Surrogate-model predictions

Calculations on PaHSeBr (R3m, rhombohedral) with ML-DFT-HSE06 yield a predicted bandgap energy of 1.93 eV.

Calculations on Ba₂NiF₆ (I4/mmm, tetragonal) with ML-r²SCAN+U yield an average electron effective mass of 7.6 m_e.

Calculations on AlGaAs₂(001) with a TaIr overlayer with ML-r²SCAN with HSE06 band edges (remark: this method failed a lab check) yield a Schottky barrier Φn of 0.83 eV.

Calculations on Ba₁₇TiSn₆O₃₆ (P1, triclinic) with ML-DFT-r2SCAN yield a predicted bandgap energy of 2.87 eV.

Calculations on a largely disordered Ni₃Hf electrode on Al₂O₃ with ML-DFT-r2SCAN (remark: a learned potential made the glass) yield a W_sep (unrelaxed) of 3.39 J/m².

With ML-DFT-r2SCAN, we obtain for Co4Sn5 (Pnma) a rigidity modulus of 58 GPa.

With ML-DFT-r2SCAN, we obtain for the (001) facet of Ba₃AgSO₆F (P2₁/m, monoclinic) a surface energy of 0.43 J/m².

With ML-DFT-r2SCAN, we obtain for CdS(10-10) with a CaMg₂ overlayer an interfacial energy of -2.40 J/m².

With ML-HSE06 on a learned potential's paths, we obtain for Zn vacancy diffusion in ZnSnO₃ (zinc metastannate) (R-3, rhombohedral) (ion charge: 2, path: the easiest) a migration energy of 1.40 eV.

Calculations on Fm-3m Xe(111) on P-4m2 InGaP2(001) [zincblende (100)] with ML-r²SCAN+rVV10 with HSE06 band edges yield a ΔEv (Xe relative to InGaP₂) of -3.32 eV.

Calculations on Si₂Ag₆SnHg₆S₁₅ (P1, triclinic) with ML-DFT-HSE06 yield a ΔEf of -0.35 eV atom⁻¹.

Calculations on Rh(111) (Fm-3m) with a MgCu₂(110) (Fd-3m) overlayer with ML-r²SCAN+rVV10 (remark: this method failed a lab check) yield a W_sep of 3.82 J/m².

With an ML model of a dielectric-dependent hybrid with spin–orbit coupling, we obtain for β-In₀.₅Al₀.₅GaO₃/β-Ga₁.₅In₀.₅O₃ grown on β-Al₀.₅Ga₁.₅O₃(001) (remark: this method failed a lab check) a ΔEc (β-In₀.₅Ga₁.₅O₃ relative to β-Al₀.₅In₀.₅GaO₃) of -0.30 eV.

Calculations on RuAlP (I4mm) with ML-DFT-r2SCAN yield a rigidity modulus of 114 GPa.

Calculations on Al₀.₁₈₇₅In₀.₈₁₂₅P/AlP₀.₀₆₂₅As₀.₉₃₇₅ grown on GaSb(001) with ML-HSE06 with spin–orbit coupling (remark: this method failed a lab check) yield a ΔEc (AlAs₀.₉₃₇₅P₀.₀₆₂₅ relative to In₀.₈₁₂₅Al₀.₁₈₇₅P) of 0.10 eV.

Calculations on BiP (R3m) with ML-r²SCAN+rVV10, quasi-harmonic to first order yield a r2SCAN-calculated average linear thermal expansivity at T = 300 K of 10.2 ppm/°C.